Neural-network predictions for real and hypothetical materials (not simulated directly):

Formula, Symmetry, Case, Method, Ionization potential (IP) [eV]
monoclinic AlAs8P, "Cm, #8", "(001) surface plane, from the bulk band edges", ML-DFT-HSE06, 5.02
Sb8Se3O9, P-1, "(11-2) surface, from the bulk band edges", ML-DFT-HSE06, 5.54
orthorhombic CaZnCoSb2O6, "Pbcn, #60", "(121) surface plane, from the bulk band edges", ML-DFT-r2SCAN, 5.53
monoclinic AlB12C2, "Cm, #8", "(221) surface plane, from the bulk band edges", ML-DFT-r2SCAN, 5.26
monoclinic Ac5W2O12, "C2/m, #12", "(11-2) surface plane, from the bulk band edges", ML-DFT-r2SCAN, 3.08
orthorhombic La2SnS5, "Pnma, #62", "(100) surface plane, from the bulk band edges", ML-DFT-HSE06, 5.66
monoclinic Na2NiGeO4, "Pc, #7", "(010) surface plane, from the bulk band edges", ML-r2SCAN+U, 5.14
orthorhombic TlSrPS4, "Pnma, #62", "(310) surface plane, from the bulk band edges", ML-r2SCAN+rVV10, 5.56
Sr2InPN4, Pmn21, "(010) surface, from the bulk band edges", ML-DFT-r2SCAN, 2.32
rhombohedral CaHgO2, "R-3m, #166", "(11-20) surface plane, from the bulk band edges", ML-DFT-HSE06, 5.79
hexagonal Am2O3, -, "(0001) surface plane, from the bulk band edges", ML-DFT-r2SCAN, 4.24
Ba3Cr2O8, Cc, "(010) surface, from the bulk band edges", ML-DFT-HSE06, 4.98